A fitted model's guesses for known or invented materials:

| Crystal | Theory | Remark | Ideal work of separation [J/m^2] |
|---|---|---|---|
| Ta (100)/AlB2-type YSi₂ (10-11) stack | ML-r²SCAN+rVV10 | this method failed a lab check | 3.65 |
| Co₂MnAl (100)/RbNdSe₂ (10-11) stack | ML-r²SCAN+rVV10 | this method failed a lab check | 0.89 |
| Fm-3m Ni(100) on P4/nmm CuMnAs(001) | ML-r²SCAN+rVV10 | this method failed a lab check | 4.25 |
| Fe (110)/WSe₂ (0001) stack | ML-r²SCAN+rVV10 | this method failed a lab check | 1.12 |
| I4/mmm In(001) on F-43m ZnSe(110) | ML-r²SCAN+rVV10 | this method failed a lab check | 0.43 |
| PdSi (111)/CoSi₂ (111) stack | ML-r²SCAN+rVV10 | this method failed a lab check | 2.72 |
| WSe₂ (0001)/NbGa₃ (112) stack, fit 2 | ML-r²SCAN+rVV10 | this method failed a lab check | 0.58 |
| Fm-3m VH2(110) on Fm-3m CaF2(110) | ML-r²SCAN+rVV10 | this method failed a lab check | 0.91 |
| Fm-3m PbTe(100) on P21/c TaON(100) | ML-r²SCAN+rVV10 | this method failed a lab check | 0.52 |
| YSb (100)/GeAsSe (001) stack, fit 2 | ML-r²SCAN+rVV10 | this method failed a lab check | 0.37 |
| Na (110)/Ba₃As₂O₈ (01-12) stack | ML-r²SCAN+rVV10 | this method failed a lab check | 0.49 |
| TeO₂ (101)/Ga₃PO₇ (11-20) stack | ML-r²SCAN+rVV10 | this method failed a lab check | 1.38 |
| Ba₄As₂O (001)/BiGaO₃ (001) stack | ML-r²SCAN+rVV10 | this method failed a lab check | 1.02 |
| MoB (001)/Si (100) stack | ML-r²SCAN+rVV10 | this method failed a lab check | 2.83 |
| RbAu (110)/CaPtF₆ (01-12) stack | ML-r²SCAN+rVV10 | this method failed a lab check | 0.81 |
| TiSe₂ (0001)/La₂Zr₂O₇ (110) stack | ML-r²SCAN+rVV10 | this method failed a lab check | 0.31 |
| P63/mcm Sc5Si3(10-10) on F-43m InP(110) | ML-r²SCAN+rVV10 | this method failed a lab check | 2.25 |
| Pnma GdScO3(110) on P4/nmm SmSF(001) | ML-r²SCAN+rVV10 | this method failed a lab check | 1.20 |
| tetragonal HfO₂ (101)/Bi₂Te₃ (0001) stack | ML-r²SCAN+rVV10 | this method failed a lab check | 0.36 |
| CaCl₂ (010)/BaSnO₃ (110) stack | ML-r²SCAN+rVV10 | this method failed a lab check | 1.21 |
| LiBr (100)/Na₃PaF₈ (110) stack | ML-r²SCAN+rVV10 | this method failed a lab check | 0.40 |
| I41/amd TiO2(112) on R-3m RbYS2(11-20) | ML-r²SCAN+rVV10 | this method failed a lab check | 0.72 |
| MgO (100)/BaSe₃ (100) stack | ML-r²SCAN+rVV10 | this method failed a lab check | 0.29 |
| hexagonal CdSe (11-20)/Ag₃PS₄ (010) stack | ML-r²SCAN+rVV10 | this method failed a lab check | 0.43 |